GaTaO4 (#141) (for T = 300 K) was studied in ML-r²SCAN, where its isotopically pure κph equals 8.1 W m⁻¹ K⁻¹.